Predictions of a model fitted to DFT for known or invented materials (not simulated directly).

ML-r2SCAN predicts that B2GaAlSe6 (C2/m) has an ionic permittivity of 3.56.

ML-r2SCAN predicts that monoclinic CaB₂Se₂(SeH)₄ (Pc) has a vibrational free energy (600 K) of -38 meV/atom.

ML-r2SCAN+rVV10 gives orthorhombic CsThAgPo₃ (Cmcm) a distance to the next valence band of 0.057 eV.

ML-HSE06 gives monoclinic Ba₂Lu₂O₅ (P2₁/c) a density of 7.60 g/cm³.

ML-r2SCAN predicts that orthorhombic V₆WPt (Amm2) has an elastic constant (C12) of 161 GPa.

ML-r2SCAN+rVV10 gives monoclinic GeNb₂Se₄ (P2₁/c) an elastic constant (C44) of 21.2 GPa.

ML-r2SCAN+U gives monoclinic Ra₂CoTeO₆ (C2/m) a largest atomic moment of 2.69 μB.

ML-r2SCAN predicts that orthorhombic PbTa₂O₆ (Cmcm) has a volume of 13.6 Å³ per atom.

ML-r2SCAN+rVV10 predicts that monoclinic CsSnBrF₂ (Cm) has a volume of 27.6 Å³ per atom.

ML-r2SCAN predicts that Ba2MgNi2F10 (Fmmm) has a distance to the next valence band of 0.005 eV.

ML-r2SCAN predicts that tetragonal SrScPt₂Al (I-4m2) has a volume of 21.4 Å³ per atom.

ML-GW (G0W0@r2SCAN) predicts that tetragonal CoTiTeO₆ (P4₂nm) has a predicted least direct gap with spin-orbit coupling of 2.28 eV.